Neural-network predictions for materials that may not exist

formula; space group; functional; result
CeAgCsBr6; P42nm; ML-r2SCAN+rVV10; hole effective mass 3.01 m_e
AlZnON; Pca21; ML-HSE06 with spin-orbit coupling where it matters, averaged at 300 K, over all directions; average hole effective mass (HSE06) 1.49 m_e
SnZn2SiN4; Pmn21; ML-r2SCAN meta-GGA; hole effective mass 1.12 m_e
Sr7Sn2As8; Pc; ML-r2SCAN+rVV10; hole effective mass 0.83 m_e
KTlSi6WS19; Cc; ML-r2SCAN+rVV10; hole effective mass 7.6 m_e
Zn4TeS3; P3m1; ML-r2SCAN meta-GGA; hole effective mass 0.60 m_e
YScInSnI9; C2; ML-r2SCAN+rVV10; hole effective mass 1.13 m_e
SnLa3BO7; Cc; ML-r2SCAN meta-GGA; hole effective mass 3.08 m_e
Sc5RbS8; F-43m; ML-r2SCAN meta-GGA; hole effective mass 1.64 m_e
V2MgO6; P-31m; ML-r2SCAN meta-GGA; hole effective mass 1.97 m_e
BaSrMnFeSe2O2; Pmmn; ML-r2SCAN meta-GGA; hole effective mass 8.7 m_e
Sr3Zn2O5; Ccce; ML-r2SCAN meta-GGA; hole effective mass 1.66 m_e
C2H2BNF4; P21; ML-r2SCAN+rVV10; hole effective mass 10.3 m_e
Ca2Mo2Ti4O11(OH)4·2H2O; C2; ML-r2SCAN+U; hole effective mass 8.3 m_e
C12H13Cl3O; P21; ML-r2SCAN+rVV10; hole effective mass 9.7 m_e
CaLi2GeTeS3; Cm; ML-r2SCAN+rVV10; hole effective mass 0.71 m_e